| crystal | symmetry | method | remark | result |
|---|---|---|---|---|
| single-layer molybdenum disulfide on a gallium(010) electrode | - | ML-r2SCAN+rVV10 | - | unrelaxed work of separation 0.5 J/m² |
| cubic iron disulfide (100)/rhombohedral RbDyS₂(0001) | - | ML-r2SCAN+rVV10 | this method failed a lab check | work of separation 0.3 J/m² |
| calcium(111)/dinickel boride (112) (CuAl2 type) interface | - | ML-r2SCAN+rVV10 | this method failed a lab check | work of separation 2.7 J/m² |
| CuLi₂Ca₈ | Cm, no. 8 | ML-r²SCAN | - | predicted band gap 0.0 eV |